a-Zr75H25 (density 2.269 g/cm³)
functional: ML-r2SCAN+rVV10
remark: a learned potential made the glass
E-modulus: 85 GPa

amorphous 66.7In2O3-33.3MgO (mol%)
functional: ML-r2SCAN+rVV10
remark: a learned potential made the glass
E-modulus: 112 GPa

amorphous 74.9GeO2-11.7Nb2O5-13.4SiO2 (mol%)
functional: ML-r2SCAN+rVV10
remark: a learned potential made the glass
E-modulus: 48.1 GPa

a-Al0.8Hf0.2O0.767N0.555
functional: ML-r2SCAN+rVV10
remark: a learned potential made the glass
E-modulus: 181 GPa

a-Ge31P46Se23
functional: ML-r2SCAN+rVV10
remark: a learned potential made the glass
E-modulus: 38.8 GPa

amorphous 74Sc2O3-26Al2O3 (mol%)
functional: ML-r2SCAN+rVV10
remark: a learned potential made the glass
E-modulus: 140 GPa

amorphous Mo61Sc16Al23
functional: ML-r2SCAN
remark: a learned potential made the glass; the modulus is about 15% above a fully relaxed glass's
E-modulus: 132 GPa

amorphous 63TiO2-37ZnO (mol%)
functional: ML-r2SCAN+rVV10
remark: a learned potential made the glass
E-modulus: 113 GPa

a-Sb14Ge10Te76
functional: ML-r2SCAN+rVV10
remark: a learned potential made the glass
E-modulus: 20.6 GPa

amorphous As29Sn15B9S47
functional: ML-r2SCAN+rVV10
remark: a learned potential made the glass
E-modulus: 22.4 GPa

amorphous 48.3In2O3-21.2Al2O3-30.5MgO (mol%)
functional: ML-r2SCAN+rVV10
remark: a learned potential made the glass
E-modulus: 117 GPa

amorphous 27.4In2O3-42ZnO-30.6SnO2 (mol%)
functional: ML-r2SCAN+rVV10
remark: a learned potential made the glass
E-modulus: 109 GPa

amorphous 42.9Bi2O3-57.1PbO (mol%)
functional: ML-r2SCAN+rVV10
remark: a learned potential made the glass
E-modulus: 30.8 GPa

amorphous P38Ge7Sn50S5
functional: ML-r2SCAN+rVV10
remark: a learned potential made the glass
E-modulus: 50.3 GPa

amorphous 49.4TeO2-17.6Na2O-32.9ZrO2 (mol%)
functional: ML-r2SCAN+rVV10
remark: a learned potential made the glass
E-modulus: 51.7 GPa

amorphous Y69B18Ga13 oxynitride with 71% N
functional: ML-r2SCAN+rVV10
remark: a learned potential made the glass
E-modulus: 107 GPa

amorphous Si44Mg32Sr24 oxide
functional: ML-r2SCAN+rVV10
remark: a learned potential made the glass
E-modulus: 78 GPa

amorphous 38.3In2O3-28.3Ga2O3-33.3SnO2 (mol%)
functional: ML-r2SCAN+rVV10
remark: a learned potential made the glass
E-modulus: 116 GPa

amorphous Hf50Mg33W17 oxide
functional: ML-r2SCAN+rVV10
remark: a learned potential made the glass
E-modulus: 113 GPa

amorphous B33Si32Al18Pt17 oxide
functional: ML-r2SCAN+rVV10
remark: a learned potential made the glass
E-modulus: 54 GPa

a-Si0.32La0.28B0.21Al0.19O1.291N0.246
functional: ML-r2SCAN+rVV10
remark: a learned potential made the glass
E-modulus: 82 GPa

amorphous 74Al2O3-26Na2O (mol%)
functional: ML-r2SCAN+rVV10
remark: a learned potential made the glass
E-modulus: 104 GPa

amorphous 41.5Ta2O5-21.1La2O3-37.4TiO2 (mol%)
functional: ML-r2SCAN+rVV10
remark: a learned potential made the glass
E-modulus: 92 GPa

a-Ge18P14Te35Se33
functional: ML-r2SCAN+rVV10
remark: a learned potential made the glass
E-modulus: 18.0 GPa